C2/m TaTe2(20-1) on P42/mnm ZnF2(110); ML-r²SCAN+rVV10; interface dipole -0.44 eV